Al₄Y₃LaN₈ in R3
functional: ML-r²SCAN
hole mass: 2.1 m_e

ordered K₀.₅Li₀.₅SbS₂ in Cmc2₁, (0 1 0) slab, from the bulk band edges
functional: ML-HSE
ionization potential: 4.6 eV

In₀.₅Al₀.₃₁₂₅Ga₀.₁₈₇₅As/In₀.₀₆₂₅Ga₀.₉₃₇₅As₀.₅Sb₀.₅ heterojunction, (001) orientation, at the in-plane lattice constant of GaSb
functional: ML-HSE06+SOC
remark: this method failed a lab check
hole barrier from the first layer into the second: -0.4 eV

CdK₂CsCl₅ in Immm
functional: ML-r²SCAN
hole mass: 2.3 m_e

MnMg₄Na₃F₁₃ in R3m
functional: ML-r2SCAN+U
energy of formation: -3.5 eV per atom

Sc₃Li₃As₁₆H₆S₂₆ in Fdd2
functional: ML-r2SCAN+rVV10
mean electron mass: 1.5 electron masses

InPdBi in Pnma, neutral indium monovacancy (VIn), under indium-rich conditions
functional: ML-r²SCAN
defect formation energy: 1.0 eV

Cu₃Fe₄Mo in P4/mmm, Cu and Mo on each other's sites, charge: 0
functional: ML-r²SCAN
energy to exchange two nearby atoms: -0.1 eV

KNb₀.₂₅Sb₀.₇₅O₃/SrZr₀.₂₅Ti₀.₇₅O₃ heterojunction, (001) orientation, at the in-plane lattice constant of YInO₃
functional: an ML model of a dielectric-dependent hybrid+SOC
remark: this method failed a lab check
electron barrier from the first layer into the second: 1.3 eV

film of Cr (100) (Im3̄m) on Ag₂SiO₃ (001) (P2₁2₁2₁)
functional: ML-r2SCAN+rVV10 with HSE06 band edges
remark: this method failed a lab check
electron barrier: 0.4 eV

CdZnTe2 in R3m, Li on Zn's site, in the growth that favours it most
functional: ML-r2SCAN+rVV10 with HSE06 band edges
remark: further charges may be stable
formation energy with Fermi level in mid gap: -0.1 eV

Cd4TeSeS2 in I-42m, F on Se's site, in the growth that favours it most
functional: ML-r2SCAN+rVV10 with HSE06 band edges
remark: further charges may be stable
formation energy with Fermi level in mid gap: 0.7 eV

Sc2S3 in P-1, Al on Sc's site, in the growth that favours it most
functional: ML-r2SCAN with HSE06 band edges
remark: further charges may be stable
formation energy with Fermi level in mid gap: 0.4 eV

Cu₆Y₄K₃O₄As₁₃ in Pmma
functional: ML-HSE
estimated band gap: 0.0 eV

Sc2GeO5 in Imm2, (010) surface
functional: ML-r²SCAN
ionization potential: 7.2 eV

RuAl (110) in contact with Ru-terminated RuSi (111)
functional: ML-r2SCAN+rVV10
remark: this method failed a lab check
work of separation: 3.8 J/m²

Ti₂HfGeSb₄ in I4/m, neutral antimony monovacancy (VSb), under antimony-rich conditions
functional: ML-r²SCAN
defect formation energy: 2.1 eV

Sc2HO in I41/amd
functional: ML-HSE
estimated band gap: 0.0 eV

VB/Ge (100) Schottky junction
functional: ML-r2SCAN with HSE06 band edges
remark: this method failed a lab check
electron barrier: 0.6 eV

Al5Au2Ga2 in C2/m
functional: ML-r²SCAN
energy of formation: -0.2 eV per atom

I4/mmm La2O2Te(101) on P63/m Sr3GaN3(0001)
functional: ML-r2SCAN+rVV10
remark: this method failed a lab check
work of separation: 0.9 J/m²

CoGa₃In₂₈O₄₈ in P1̄
functional: ML-r²SCAN
bulk modulus: 171 GPa

glassy 56.2Al₂O₃-13.4P₂O₅-21.4CaO-8.9La₂O₃ (mol%)
functional: ML-r2SCAN+rVV10
remark: a learned potential made the glass
density: 3.4 g/cm³

ZnInGaSe3S in P1
functional: ML-r2SCAN+rVV10
energy of formation: -0.8 eV per atom

Sn₂₁Ti₂ZrO₄₈ in Pna2₁
functional: ML-r²SCAN
static permittivity: 14

film of Cu (111) (Fm3̄m) on CaF₂ (111) (Fm3̄m)
functional: ML-r2SCAN+rVV10 with HSE06 band edges
remark: this method failed a lab check
electron barrier: 3.8 eV

Al₁₂O₁₇ in Cm, (0 0 1) slab
functional: ML-r²SCAN
ionization potential: 5.6 eV

Ir₂ZrSc in Fm3̄m, (1 1 1) slab
functional: ML-r²SCAN
surface energy: 1.8 J/m²

Ru₅In₅N₁₄ in P2/m
functional: ML-r²SCAN
plasma frequency: 1.9 eV

KTiSnBiSe5 in P-1
functional: ML-r²SCAN
mean electron mass: 1.8 electron masses

Na4Mg2Sn6B9N9Se10Te6 in P-6m2
functional: ML-HSE
estimated band gap: 0.8 eV

In₀.₈₇₅Ga₀.₁₂₅As₀.₃₁₂₅P₀.₆₈₇₅/InGaAs (62.5% In) heterojunction, (001) orientation, at the in-plane lattice constant of AlAs₀.₁₈₇₅P₀.₈₁₂₅
functional: ML-HSE06+SOC
remark: this method failed a lab check
hole barrier from the first layer into the second: -0.3 eV